Machine-learning estimates, not calculations

B1 neodymium monotelluride (100) covered by tetragonal tungsten monoboride (112)
functional: surrogate r2SCAN+rVV10
interface separation energy: 2.12 J/m²

cubic MgPd(100) covered by H-phase Ti2AlN(10-10)
functional: surrogate r2SCAN+rVV10
interface separation energy: 2.24 J/m²